Estimates from a network trained on simulations for possibly hypothetical materials (not simulated directly).

## Mn2CaCl6 [Pm]
ML-r2SCAN+U+rVV10 results
hole mass: 4.8 m_e

## RuHf7BaO16 [P1]
ML-r²SCAN results
hole mass: 15.8 m_e

## Na3H2I [Pca2_1]
ML-r²SCAN results
hole mass: 3.12 m_e

## Hf2PbSrO6 [P6_3mc]
ML-r²SCAN results
hole mass: 1.55 m_e